Wherever a method is named below, the value is a machine-learned estimate of what it would give, not a calculation or measurement. Some random noise has been added.

Here the binding energy (neutral pair relative to its separate neutral parts, positive if bound) for Sb occupying one W site with a single F adatom as its nearest neighbour in single-layer WS<sub>2</sub> is given by ML-predicted HSE as about 1.14 eV.
Turning to N at an interstitial site paired with O-site C in cassiterite (tin dioxide), the ML-predicted HSE binding energy (positive if they attract) (between neutral defects) amounts to about 4.08 eV.
The ML-predicted HSE data give the Eb (neutral pair from neutral constituents, positive if bound) for a vacancy of As next to Bi on Al's site in zinc-blende AlAs (F-43m) as 2.2 eV.
Using ML-predicted HSE, we find that the binding energy (positive if they attract) (between neutral defects) for an oxygen substitutional on tellurium complexed with oxygen in an interstitial position in zinc-blende CdTe (F-43m, #216) is 0.4 eV.
Property: binding energy (positive if they attract) (between neutral defects); system: Sc on Ga's site next to interstitial Cr in wurtzite GaN (P63mc); ML-predicted HSE value: 0.9 eV.
For the association energy for neutral pair from neutral constituents (positive = bound) of the Fe–vacancy complex (Fe(i)–V(Si)) in hafnium silicate (HfSiO4) (I4_1/amd), ML-predicted HSE yields 10.8 eV.
In the case of the platinum–arsenic complex (Pt_{i}–As_{W}) in 2H-WSe2, the binding energy (positive if they attract) (between neutral defects) from ML-predicted HSE is 1.72 eV.
The binding energy for neutral pair from neutral constituents (positive means attraction) that ML-predicted HSE assigns to scandium at an interstitial site complexed with gallium replacing zinc in zincblende ZnS (F4̄3m) is 1.19 eV.
